Estimates, from a fitted model

Columns: ML-estimated volume per atom [Å^3]; ML-estimated temperature of fusion [K]; ML-estimated formation enthalpy [eV/atom]; ML-estimated bulk modulus [GPa]; ML-estimated room-temperature thermal conductivity [W/(m K)]
SrMnCrNbO6 | 11.67 2062 -2.8 159 2.1
InCoTiO5 | 11.25 1821 -2.2 174 3.7
Be2SiSe4 (R-3, no. 148) | 20.2 1450 -0.80 63 6.3
Fe2GeS4 | 18.74 1315 -0.52 68 2.1
Ba6ZrNi6Br3F25 | 15.53 1297 -3.1 53 1.4
KSi4SO3F9 (P21, no. 4) | 16.12 601 -3.1 18.8 1.3
La2Se3O12 | 14.86 1054 -1.8 60 2.1
Sr2SnS3Cl2 | 25.5 1145 -1.8 36.2 1.0
MnS2IO | 24.9 806 -0.8 20.0 1.7
Ag1.8Cs0.2RuF6 | 14.80 799 -1.7 41.0 1.0
ZrTl2Ag2Se4 | 25.9 1026 -0.66 35.0 0.34
Mn3Cu0.1Rh0.9N0.87 | 12.18 1554 -0.37 149 12
Cs3Dy2Cl9 | 32.4 1106 -2.6 17.9 0.70
CuBi0.91Pb0.09TeO | 19.85 1086 -0.63 69 0.80
SrLiF4 | 12.80 845 -3.3 52 2.2
In5Cu4H5SI4N | 21.1 694 -0.25 27.2 0.9
Zn0.7Cu0.3CrFeO4 | 10.48 1734 -1.9 177 6.1
Tl2SeBr6 | 31.3 677 -0.54 19.3 0.47
Dy2Se3S12 | 24.2 730 -0.67 21.2 1.3
Ga3Te4Cl5O10 | 18.81 785 -1.4 23.5 1.5
FH4NaO6PdS | 10.71 628 -1.4 35.9 1.5
PH9PdC3Cl2 (P21/c) | 12.27 345 -0.22 10.6 2.0
YbEuZn4Bi4 (P-3m1, no. 164) | 27.7 1030 -0.45 41.8 1.6
GeO8Sn6 | 18.31 1074 -1.5 36.9 2.1